Estimates, from a fitted model

Columns: ML-estimated optical refractive index; ML-estimated formation enthalpy [eV/atom]; ML-estimated Debye temperature Θ_D [K]; ML-estimated hardness [GPa]
K₂Te₃Mo₃O₁₆: 2.09, -1.73, 284, 3.23
Fe₀.₉₇₅Mn₀.₀₁₈Mg₀.₀₀₅Ca₀.₀₀₁₈Ba₀.₀₀₀₂CO₃: 1.83, -1.57, 511, 3.44
H4MnNO4: 1.60, -0.87, 326, 0.81
Na₂SrS₂O₈ (space group C2/c): 1.55, -2.26, 394, 1.99
RbAlNiCl₆: 1.65, -1.70, 196, 1.39
NaAs(SiS3)2: 2.25, -0.74, 250, 1.52
Zr₆Al₃Ag₃Ge₂O₂₂: 2.00, -2.92, 478, 11.3
C5Cs3N5O2S5Te: 1.81, -0.31, 151, 1.17